A fitted model's guesses for real and hypothetical materials (not calculations).

orthorhombic NbVNi (Amm2, #38) by ML-r²SCAN -> cohesive energy with spin-orbit coupling 5.38 eV/atom